ML-r²SCAN predicts that ReNbTaCsTe3 (space group No. 11) has a resistivity at 300 K of 195 μΩ cm.